Values estimated by a neural network (not simulated directly).

At the ML-r2SCAN shifted to the HSE06 gap level, ZnPSeS$_2$ (#12) shows a η$_{max}$ of an ideal 0.5 μm thick solar cell (direct transitions only) of 1.9 %.